crystal	method	remark	work of separation [J/m²]
PrMg(110) deposited on Zr$_3$GeO$_8$(101)	ML-r2SCAN+rVV10	this method failed a lab check	2.30
As$_2$SO$_6$(001) deposited on AlN(11-20)	ML-r2SCAN+rVV10	this method failed a lab check	0.93